orthorhombic Ti$_3$La$_2$O$_9$ (Pbam) / ML-r²SCAN0 / electronic contribution to the dielectric constant 4.86
(20-1) CdRbCa3 surface (P21/m, no. 11) / an ML model of the study of adsorption in HSE06+D4 (starting from r²SCAN's structures) / HSE06+D4 adsorption energy of sulfur -3.18 eV
H solute in Cu at 800 K / ML-r2SCAN meta-GGA / intergranular segregation free energy -0.20 eV
Sn2IF3 (C2221) / ML-r2SCAN meta-GGA / electron band mass 0.63 m_0
amorphous Sr37Al31Si25Ti7 oxynitride with 34% N / ML-r2SCAN meta-GGA (remark: a learned potential made the glass) / estimated E$_g$ including tail states 2.70 eV
Pd3P on Si(001), with segregated In / ML-r²SCAN with HSE06 band edges (remark: this method failed a lab check) / n-type Schottky barrier 0.60 eV
Sr3Sc4O9 (R-3m), Sc vacancy, in the growth that favours it most / ML-r²SCAN with HSE06 band edges (remark: further charges may be stable) / formation energy with the Fermi level at midgap 0.79 eV
Zr$_2$Ga/AlGaAs$_2$ (001) contact / ML-r²SCAN with HSE06 band edges (remark: this method failed a lab check) / n-type Schottky barrier 0.77 eV